Compound & Symmetry & Case & Theory & Result \\
\hline
K3Ta3O6(BO3)2 & P-62m & (10-11) surface, from the bulk band edges & ML-r2SCAN meta-GGA & ionization potential 6.01 eV \\
Sc3PTe2 & C2/m & (10-1) surface & ML-r2SCAN meta-GGA & E_vac − E_F 3.45 eV \\